monoclinic AcTi<sub>3</sub>O<sub>8</sub> (P2/c), (011) facet
functional: ML-r2SCAN
valence band maximum below the vacuum level: 6.8 eV

monoclinic La<sub>2</sub>CuZnO<sub>5</sub> (P2/c), (10-1) facet
functional: ML-r2SCAN+U
valence band maximum below the vacuum level: 4.9 eV

Ge2TeO6 (P-31m), (2-1-11) surface
functional: ML-r2SCAN+rVV10
valence band maximum below the vacuum level: 6.5 eV

monoclinic AgSn<sub>2</sub>I<sub>4</sub>Br (P2<sub>1</sub>/c), (010) facet
functional: ML-r2SCAN
valence band maximum below the vacuum level: 6.1 eV

orthorhombic C<sub>5</sub>H<sub>6</sub>O<sub>2</sub>N<sub>2</sub> (Ibam), (011) facet
functional: ML-r2SCAN
valence band maximum below the vacuum level: 6.0 eV

rhombohedral LiBiO<sub>2</sub> (R-3m), (10-14) facet
functional: ML-r2SCAN+rVV10
valence band maximum below the vacuum level: 4.4 eV

monoclinic Gd<sub>5</sub>Y<sub>3</sub>O<sub>12</sub> (C2), (11-1) facet
functional: ML-r2SCAN
valence band maximum below the vacuum level: 5.0 eV

rhombohedral Rb<sub>5</sub>AgP<sub>2</sub> (R-3m), (0001) facet
functional: ML-r2SCAN
valence band maximum below the vacuum level: 1.7 eV